Estimates from a network trained on simulations for known or invented materials:

When tetragonal AlZn<sub>4</sub>Ba<sub>2</sub>Ge<sub>3</sub> (P-4m2, no. 115) is calculated with ML-r²SCAN, the bulk modulus K is 58 GPa.
When monoclinic Zn<sub>3</sub>Ni<sub>2</sub>Sc<sub>2</sub> (C2/m, no. 12) is calculated with ML-r²SCAN, the bulk modulus K is 109 GPa.